# ML estimates for known or invented materials

At the ML-DFT (r2SCAN) level, Ra2MnCd2As2O2 (I4/mmm) shows an average linear thermal expansion coefficient at 300 K of 16.3 ×10⁻⁶ K⁻¹.
At the ML-DFT (r2SCAN) level, Mg2RhIn3 (P63/mmc) shows a bulk modulus B0 of 74 GPa.